Estimates from a network trained on simulations for known or invented materials (not calculations).

When CrMnRhGe (F-43m) is calculated with ML-r²SCAN, the reflectance (650 nm) is 47 %.

When ScMnAl8Ga3Ag3Ru4 (I-4m2, tetragonal) is calculated with ML-r²SCAN, the reflectance (650 nm) is 49 %.

We ran ML-r²SCAN on Pd5Ga4Si (palladium gallium silicide) (C2/m, monoclinic) and found that its reflectance (650 nm) is 62 %.

We ran ML-r²SCAN on intermetallic Cr3Sn (P6_3/mmc, hexagonal) and found that its reflectance (650 nm) is 49 %.

When intermetallic PdRh2Sc10 (Cmcm, orthorhombic) is calculated with ML-r²SCAN, the reflectance (650 nm) is 54 %.

We ran ML-r2SCAN+rVV10 on Cr6BiTe5 (chromium bismuth telluride) (C2/m, monoclinic) and found that its reflectance (650 nm) is 37 %.

We ran ML-r2SCAN+rVV10 on Sr6RhSb2 (strontium rhodium antimonide) (Cm, monoclinic) and found that its reflectance (650 nm) is 35 %.

When intermetallic VWNiIr (Pmmm, orthorhombic) is calculated with ML-r²SCAN, the reflectance (650 nm) is 64 %.

We ran ML-r²SCAN on Ba2EuReO6 (barium europium rhenium oxide) (Fm-3m, cubic) and found that its reflectance (650 nm) is 7 %.

When intermetallic VRh6Pt2 (Fmmm, orthorhombic) is calculated with ML-r²SCAN, the reflectance (650 nm) is 79 %.

When VPtB2 (Pnma) is calculated with ML-r²SCAN, the reflectance (650 nm) is 55 %.

When Sr2CoBi4PtRh2 (Fmm2) is calculated with ML-r2SCAN+rVV10, the reflectance (650 nm) is 52 %.

When intermetallic Nb24Zn3Mo2Ir3 (R-3m, rhombohedral) is calculated with ML-r²SCAN, the reflectance (650 nm) is 66 %.

We ran ML-r²SCAN on Fe3Co3Ga2B (iron cobalt gallium boride) (I4mm, tetragonal) and found that its reflectance (650 nm) is 56 %.

When intermetallic Ca3Ag8Bi (R3m, rhombohedral) is calculated with ML-r²SCAN, the reflectance (650 nm) is 67 %.

We ran ML-r²SCAN on intermetallic V2AuMo (R-3m, rhombohedral) and found that its reflectance (650 nm) is 62 %.